formula  space group  case  theory  remark  ionisation energy [eV]
calcium metagermanate (001)  P-1  from the bulk band edges  ML-DFT-r2SCAN  -  6.56
Ta2MnZnO8 (100)  C2  from the bulk band edges  ML-DFT-HSE06  -  8.02
Na2MgSr2O7 (001)  P-42_1m  from the bulk band edges  ML-DFT-r2SCAN  -  3.44
Ru2Zn2ThBa3S9O3 (001)  P2_1  from the bulk band edges  ML-DFT-r2SCAN  -  5.09
CsCl-type barium monosulfide (110)  -  from the bulk band edges  ML-DFT-HSE06  -  4.38
CaNSbO5 (001)  C2/c  from the bulk band edges  ML-DFT-r2SCAN  -  6.76
Ag2NiSnF8  P2/m  (11-1) surface, from the bulk band edges  ML-r2SCAN+U  -  6.75
BAl3O6 (001)  I4mm  from the bulk band edges  ML-DFT-r2SCAN  -  8.00
Na4Ga3Si3O12Br  P-43n  (110) surface, from the bulk band edges  ML-DFT-r2SCAN  -  7.31
VAlZnO4 (011)  Imma  from the bulk band edges  ML-r2SCAN+U  -  3.88
Tm2BaO4 (21-31)  P-6  from the bulk band edges  ML-DFT-r2SCAN  4f levels left out  4.68
Sn2SiO6 (100)  P4_2/mnm  from the bulk band edges  ML-DFT-r2SCAN  -  8.47
UPa3Cs4O12 (321)  Im-3m  from the bulk band edges  ML-DFT-r2SCAN  -  3.52
CsZr2As3O12 (10-14)  R-3c  from the bulk band edges  ML-r2SCAN+rVV10  -  7.22
Ba2Pd(AsO4)2  C2/m  (20-3) surface, from the bulk band edges  ML-DFT-r2SCAN  -  5.97
Ra3As2O8 (10-11)  R-3m  from the bulk band edges  ML-DFT-HSE06  -  5.76